Estimates from a network trained on simulations for real and hypothetical materials (not simulated directly)

[ML-DFT (r2SCAN)] Mg3La on AlN(000-1): interfacial energy = 1.32 J/m^2
[ML-DFT (r2SCAN)] Dy/SiGe(100) contact: interfacial energy = -2.53 J/m^2
[ML-DFT (r2SCAN)] RhTe/β-Ga2O3(100) contact: interfacial energy = 1.03 J/m^2
[ML-DFT (r2SCAN)] HfRh/α-Ga2O3(0001) contact: interfacial energy = -2.78 J/m^2
[ML-DFT (r2SCAN)] Pt7Cu on AlGaN2(000-1): interfacial energy = 0.68 J/m^2
[ML-DFT (r2SCAN)] Tm/GaP(100) contact: interfacial energy = -3.26 J/m^2
[ML-DFT (r2SCAN)] Y3Au2/AlGaN2(000-1) contact: interfacial energy = 0.12 J/m^2
[ML-DFT (r2SCAN)] Y2Au on Cd2SeTe(001): interfacial energy = -1.59 J/m^2
[ML-DFT (r2SCAN)] LaB6/H-terminated diamond(100) contact: interfacial energy = 2.12 J/m^2
[ML-DFT (r2SCAN)] WIr/Si(110) contact, with Sn segregation: interfacial energy = 0.33 J/m^2
[ML-DFT (r2SCAN)] YB12 on In2AsP(001): interfacial energy = 1.44 J/m^2
[ML-DFT (r2SCAN)] LaIr5/4H-SiC(000-1) contact: interfacial energy = 0.02 J/m^2
[ML-DFT (r2SCAN)] YAu on Ge(110): interfacial energy = -0.16 J/m^2
[ML-DFT (r2SCAN)] YAs/AlP(001) contact: interfacial energy = 0.85 J/m^2
[ML-DFT (r2SCAN)] Mg/CdTe(001) contact: interfacial energy = -0.41 J/m^2
[ML-DFT (r2SCAN)] TaSn2/GaN(10-10) contact: interfacial energy = 1.35 J/m^2
[ML-DFT (r2SCAN)] ScRu/AlP(001) contact: interfacial energy = -0.22 J/m^2
[ML-DFT (r2SCAN)] Cu3Se2/H-terminated diamond(100) contact: interfacial energy = 0.81 J/m^2
[ML-DFT (r2SCAN)] PdTe/c-BN(001) contact: interfacial energy = 4.54 J/m^2
[ML-DFT (r2SCAN)] ScB2/Ge(111) contact: interfacial energy = 1.08 J/m^2
[ML-DFT (r2SCAN)] TaNi2Ga on ZnO(000-1): interfacial energy = -0.35 J/m^2
[ML-DFT (r2SCAN)] TaPt2 on Si(111), with segregated H: interfacial energy = 0.28 J/m^2
[ML-DFT (r2SCAN)] CaSi2 on AlGaAs2(110): interfacial energy = -0.26 J/m^2
[ML-DFT (r2SCAN)] Mo/GaP(100) contact: interfacial energy = 1.10 J/m^2